Approximate values from a learned model for real and hypothetical materials (not calculations).

[ML-r2SCAN] La4O4C3 [Amm2]: ⟨ħω_LO⟩ = 51.3 meV
[ML-r2SCAN] Ce2 Mn2 Sn1 [C2/c]: calculated density = 6.98 g cm⁻³
[ML-r2SCAN+U] Cs2 F6 Fe1 Na1 [P-6m2]: F_vib including zero-point energy at 600 K = -138 meV/atom
[ML-r2SCAN+rVV10 with HSE06 band edges] trigonal CaMg2N2(0001)/cubic NaCl(100) heterointerface: CBO (CaMg2N2 relative to NaCl) = 0.72 eV